This document contains no calculations or measurements, only machine-learned estimates of what each named method would give. Some random noise has been added.

For the Al-on-Si substitution at the plane of contact between YPb2 and Si(001) (remark: an idealized interface), we find the surrogate r2SCAN segregation energy per atom (most stable interface position minus a position inside the semiconductor) to be -1.1 eV.
For Te substituting for Si where TaGe2 meets Si(001) (remark: an idealized interface), the surrogate r2SCAN bulk-to-interface segregation energy is -1.47 eV.
Here the best-site segregation energy (interface minus semiconductor interior) for one N atom in place of a host Si atom at the plane of contact between MoAl5 and Si(111) (remark: an idealized interface) is given by surrogate r2SCAN as about -1.3 eV.
Within the surrogate r2SCAN approximation, the dopant segregation energy (best interface site relative to the semiconductor interior, negative if the interface is preferred) for an extra Li atom between lattice sites at the plane of contact between PtGe and Si(111) (remark: an idealized interface) takes the value -1.0 eV.
Estimated segregation energy (energy change on moving the dopant from inside the semiconductor to its most stable interface site) for the Cr/SiGe(001) heterointerface hosting As at a site normally held by Si (remark: an idealized interface) (surrogate r2SCAN): about -0.9 eV.
[surrogate r2SCAN] The segregation energy (negative when the best interface site is more stable than a site inside the semiconductor) for the Ni2Si/Ge(111) interface with the Cu interstitial (remark: an idealized interface) is -2.0 eV.
Question: For PtGe on Si(111) with Te at a site normally held by Si at the interface (remark: an idealized interface), what is the segregation energy per atom (most stable interface position minus a position inside the semiconductor) in surrogate r2SCAN? Answer: -1.5 eV.
